Surrogate-model predictions

Calculations on a Zr–Fe defect pair (Zr_Al–Fe_Al) in α-Al2O3 [R-3c] with ML-estimated HSE06 yield a complex binding energy (neutral defects, isolated defects minus complex) of 2.9 eV. With estimated HSE06, we obtain for a H–Fe defect pair (H_i–Fe_Hf) in orthorhombic HfO2 [Pca2_1] a complex binding energy (neutral defects, isolated defects minus complex) of 4.64 eV. Calculations on a Be–F defect pair (Be_i–F_N) in wurtzite GaN [P6_3mc] with estimated HSE06 yield a complex binding energy ((F_N–Be_i)^{4+} from F_N^{2+} + Be_i^{2+}, isolated defects minus complex) of -1.8 eV.